cubic Mg$_3$Ga$_{10}$Sn$_3$P$_{16}$ (P$\bar{4}$3n), one magnesium and one tin atom with their lattice sites swapped, charge: 0; ML-r2SCAN; swap energy ΔE$_{swap}$ for two nearby atoms 0.9 eV
orthorhombic Ga$_{10}$Si$_3$Ge$_2$O$_{25}$ (P2$_1$2$_1$2$_1$), neutral vacancy on the O sublattice, O-rich regime; ML-r2SCAN; E$_f$ 3.9 eV
monoclinic PdTeO$_3$(0 0 1) slab (C2/m); ML-r2SCAN+rVV10; ionization energy 4.8 eV
Ga-doped Ag at 500 K; ML-r2SCAN; ΔG$_{seg}$ at grain boundaries -0.2 eV
film of Au(100) (Fm$\bar{3}$m) on Na$_2$PtO$_2$(001) (Immm), fit 2; ML-r2SCAN+rVV10 with HSE06 band edges (remark: this method failed a lab check); electron Schottky barrier 2.4 eV
Zn0.0625Cd0.9375Te/MgTe on InP0.5625Sb0.4375(001); ML-HSE06 with spin–orbit coupling (remark: this method failed a lab check); valence band offset (Zn$_{0.0625}$Cd$_{0.9375}$Te relative to MgTe) 0.8 eV
Cu(110)/ML ZrS$_2$ contact; ML-r2SCAN+rVV10 with HSE06 band edges (remark: this method failed a lab check); electron Schottky barrier 0.4 eV
amorphous Zn64N28Ta8 oxynitride with 24% N; ML-r2SCAN (remark: a learned potential made the glass); dielectric constant κ (static) 13
amorphous 63.9Al$_2$O$_3$-36.1ZnO (mol%); ML-r2SCAN+rVV10 (remark: a learned potential made the glass); ΔE$_f$ -2.9 eV atom⁻¹
monoclinic Co$_8$Zn$_4$Mg$_3$Ge (C2/m); ML-r2SCAN; predicted band gap 0.0 eV
Zn$_x$Cd$_{1-x}$Se (x = 0.5)/Al$_{0.125}$Ga$_{0.875}$As$_{0.0625}$Sb$_{0.9375}$ heterojunction, strained to AlSb (001); ML-HSE06 with spin–orbit coupling (remark: this method failed a lab check); valence band offset (Zn$_{0.5}$Cd$_{0.5}$Se relative to Al$_{0.125}$Ga$_{0.875}$As$_{0.0625}$Sb$_{0.9375}$) -1.2 eV
film of CoAl(110) (Pm$\bar{3}$m) on ZnTiO$_3$(0001) (R$\bar{3}$); ML-r2SCAN+rVV10 with HSE06 band edges (remark: this method failed a lab check); electron Schottky barrier 1.4 eV